Compound & Symmetry & Case & Theory & Remark & Result \\
\hline
Ta5W & C2/m & - & ML-r2SCAN & - & rigidity modulus 74 GPa \\
InxGa1−xAs (x = 0.25)/Zn0.875Cd0.125S0.5Se0.3125Te0.1875 interface on a (001) In0.25Ga0.75As substrate & - & - & ML-HSE06 + SOC & this method failed a lab check & barrier height for holes going from the first layer to the second layer 0.71 eV \\
AlMn4Nb & P3m1, trigonal & - & ML-PBEsol & - & estimated bandgap energy 0.00 eV \\
a-GeAsSe (atomic ratio Ge:As:Se = 39:9:52) & - & - & ML-r2SCAN+rVV10 & a learned potential made the glass & E-modulus 25.0 GPa \\
GeO11SThV2 & P-1, triclinic & - & ML-r2SCAN & - & m_h* 10.7 m0 \\
Al2O7Si2 & P21/c, monoclinic & - & ML-r2SCAN & - & total (electronic + ionic) dielectric constant 6.7 \\
Al3SiCN3 & P3m1 & - & ML-r2SCAN & - & total (electronic + ionic) dielectric constant 8.6 \\
B12Ge5(11-26) surface & R-3m, rhombohedral & - & ML-r2SCAN & - & surface formation energy 2.03 J/m^2 \\
CaScBi & P4/nmm & - & ML-r2SCAN+rVV10 & - & estimated bandgap energy 0.00 eV \\
Al4Cu2O18Ti5(110) surface & Cccm, orthorhombic & from the bulk band edges & ML-r2SCAN & - & ionization energy 6.48 eV \\
Hf2KN4Y & R-3m, rhombohedral & point defect Mg_Y & ML-DD-RSH-CAM & further charges may be stable & (0/−) defect level above the top of the valence band 0.19 eV \\
AsBeGeP & I212121, orthorhombic & - & ML-r2SCAN & - & average electron effective mass 0.36 m0 \\